# Neural-network predictions for real and hypothetical materials

When a-HfO₂–Nb₂O₅–In₂O₃ (82.4 mol% HfO₂, 11.2 mol% Nb₂O₅, 6.5 mol% In₂O₃) is calculated with ML-r2SCAN with HSE06's shift (remark: a learned potential made the glass; this method failed a lab check), the predicted Tauc gap is 4.4 eV.